Estimates for ideal, clean interfaces

ML-predicted r2SCAN+rVV10 run on orthorhombic Ag3Sn(100)/trigonal Ta2C(10-10) interface finished: interfacial work of separation = 3.46 J/m2
ML-predicted r2SCAN+rVV10 run on P63/mmc VP(10-10) on P63/mmc Nb2GaC(0001) finished: interfacial work of separation = 3.98 J/m2
ML-predicted r2SCAN+rVV10 run on t-ZrO2(101)/tetragonal CuAlS2(110) interface finished: interfacial work of separation = 1.15 J/m2
ML-predicted r2SCAN+rVV10 run on Pm-3m TiRe(111) on Fm-3m PtIn2(111) finished: interfacial work of separation = 4 J/m2
ML-predicted r2SCAN+rVV10 run on body-centered cubic V(111)/cubic Mo3Ga(100) interface finished: interfacial work of separation = 5.55 J/m2
ML-predicted r2SCAN+rVV10 run on R-3m PtCoO2(01-12) on Cmc21 BaZnF4(010) (remark: this method failed a lab check: work of separation) finished: interfacial work of separation = 0.73 J/m2
ML-predicted r2SCAN+rVV10 run on hexagonal AlN(0001)A/orthorhombic RuAs2(010) interface finished: interfacial work of separation = 2.25 J/m2
ML-predicted r2SCAN+rVV10 run on H-phase Ti2AlN(0001)/hexagonal Pt2B(10-10) interface finished: interfacial work of separation = 5.62 J/m2
ML-predicted r2SCAN+rVV10 run on trigonal SrMg2Sb2(0001)/4H-CdBr2(0001) [4H polytype] interface finished: interfacial work of separation = 0.29 J/m2
ML-predicted r2SCAN+rVV10 run on CuAu(101) on PbO(001) (litharge structure) (remark: this method failed a lab check: a work of adhesion's change between two substrates) finished: interfacial work of separation = 0.77 J/m2
ML-predicted r2SCAN+rVV10 run on orthorhombic YGe3(010)/NaCl-type KI(100) interface (remark: this method failed a lab check: work of separation) finished: interfacial work of separation = 0.38 J/m2
ML-predicted r2SCAN+rVV10 run on V(110)/NbO(110) (remark: this method has passed no lab check, and failed one on pairs that react) finished: interfacial work of separation = 4.08 J/m2